1. Re2WIr3 intermetallic (P4/mmm): ML-r²SCAN elastic constant C13 224 GPa